Estimates for ideal, clean interfaces

Pd(111) on CaMoO4(001) (scheelite structure) by surrogate r2SCAN+rVV10 (remark: this method failed a lab check: a work of adhesion's change between two substrates) → interfacial work of separation 0.8 J m⁻²
film of tetragonal TiAlN2 (110) [rock salt (100)] on cubic InAs (100) by surrogate r2SCAN+rVV10 (remark: this method failed a lab check: work of separation) → interfacial work of separation 1.3 J m⁻²
film of hexagonal TaB2 (10-12) on CsCl-type YbPd (110) by surrogate r2SCAN+rVV10 → interfacial work of separation 2.8 J m⁻²
film of hexagonal Zn (0001) on CsCl-type VTc (111) by surrogate r2SCAN+rVV10 → interfacial work of separation 3.7 J m⁻²
P4/mmm TiAl(110) on P63/mmc Cd(0001) by surrogate r2SCAN+rVV10 → interfacial work of separation 1.8 J m⁻²
film of orthorhombic Bi2SiO5 (100) on cubic ZnS (100) by surrogate r2SCAN+rVV10 → interfacial work of separation 1.7 J m⁻²
La(111) on BN(0001) (layered boron nitride structure) by surrogate r2SCAN+rVV10 (remark: this method failed its lab check) → interfacial work of separation 0.3 J m⁻²
film of fluorite-type PtIn2 (110) on tetragonal NbP (001) by surrogate r2SCAN+rVV10 → interfacial work of separation 3.1 J m⁻²
film of hexagonal PdTe (10-10) on hexagonal TaS2 (0001) by surrogate r2SCAN+rVV10 → interfacial work of separation 0.4 J m⁻²
P63/mmc Mg(0001) on P42/n Zr3Si(100) by surrogate r2SCAN+rVV10 → interfacial work of separation 2 J m⁻²
Pnma SrZnO2(001) on R-3m Al4C3(0001) by surrogate r2SCAN+rVV10 → interfacial work of separation 1.8 J m⁻²
film of TiO2 (100) [P42/mnm] on cubic NaBr (100) by surrogate r2SCAN+rVV10 → interfacial work of separation 0.2 J m⁻²
film of hexagonal Hf5Si3 (10-10) on orthorhombic perovskite SrNbO3 (100) by surrogate r2SCAN+rVV10 → interfacial work of separation 2.8 J m⁻²
film of hexagonal Tm (0001) on C49 ZrSi2 (010) by surrogate r2SCAN+rVV10 → interfacial work of separation 3.7 J m⁻²
Pm-3n V3Sb(111) on C2/m CuAl(001) by surrogate r2SCAN+rVV10 → interfacial work of separation 3.3 J m⁻²
film of cubic V3Sb (111) on rhombohedral Ba2NF (01-12) by surrogate r2SCAN+rVV10 (remark: this method failed a lab check: work of separation) → interfacial work of separation 0.6 J m⁻²
I-42m Cu2HgGeS4(110) on Fm-3m NaCl(100) by surrogate r2SCAN+rVV10 → interfacial work of separation 0.2 J m⁻²
film of hexagonal Ti (0001) on tetragonal InBi (001) by surrogate r2SCAN+rVV10 → interfacial work of separation 2.1 J m⁻²
film of tetragonal AgIn5Se8 (001) on tetragonal BiOF (001) by surrogate r2SCAN+rVV10 → interfacial work of separation 0.3 J m⁻²
film of cubic Ni3Ge (100) on hexagonal Ti2InN (0001) by surrogate r2SCAN+rVV10 → interfacial work of separation 5.7 J m⁻²
Fddd TiGe2(111) on Ibam Ti6Ge5(011) by surrogate r2SCAN+rVV10 → interfacial work of separation 3.1 J m⁻²
CuAu (101) bonded to YTaO4 (−111) by surrogate r2SCAN+rVV10 (remark: this method failed a lab check: a work of adhesion's change between two substrates) → interfacial work of separation 0.8 J m⁻²
film of CsCl-type TbMg (110) on fcc Cu (111) by surrogate r2SCAN+rVV10 → interfacial work of separation 2.7 J m⁻²
film of cubic BaMoO3 (100) on trigonal Ta2C (0001) by surrogate r2SCAN+rVV10 → interfacial work of separation 3.6 J m⁻²
P6/mmm YGa2(0001) on Cmcm V2B3(010) by surrogate r2SCAN+rVV10 → interfacial work of separation 3.3 J m⁻²
film of kesterite-type Cu2ZnSnS4 (100) on monoclinic Cu2GeS3 (010) by surrogate r2SCAN+rVV10 → interfacial work of separation 0.6 J m⁻²
film of orthorhombic YGe3 (010) on t-ZrO2 (001) by surrogate r2SCAN+rVV10 (remark: this method failed a lab check: work of separation) → interfacial work of separation 1.5 J m⁻²
film of body-centered cubic Mo (100) on cubic LaRh2 (110) by surrogate r2SCAN+rVV10 → interfacial work of separation 4.2 J m⁻²
film of cubic BaMoO3 (110) on orthorhombic Sr2Ta2O7 (010) by surrogate r2SCAN+rVV10 (remark: this method failed a lab check: work of separation) → interfacial work of separation 1.1 J m⁻²
film of hexagonal C (0001) on hexagonal Sr3GaN3 (0001) by surrogate r2SCAN+rVV10 (remark: this method failed a lab check: work of separation) → interfacial work of separation 0.5 J m⁻²
film of tetragonal BiOI (001) on M-LiTa3O8 (110) by surrogate r2SCAN+rVV10 → interfacial work of separation 0.1 J m⁻²
Sr (001) bonded to La2SiO5 (−101) by surrogate r2SCAN+rVV10 (remark: this method failed a lab check: a work of adhesion's change between two substrates) → interfacial work of separation 0.7 J m⁻²